Machine-learning estimates, not calculations

1. corundum (alumina), La atom occupying an Al lattice site neighboring a Li atom occupying an Al lattice site (La_Al–Li_Al): surrogate HSE06 (remark: shallow levels aren't counted) transition level above valence band (-1/-2) 2.11 eV
2. 4H-silicon carbide, Al atom occupying a Si lattice site neighboring a Fe atom occupying a C lattice site (Al_Si–Fe_C): estimated HSE06 (remark: shallow levels aren't counted) transition level above valence band (+1/0) 1.36 eV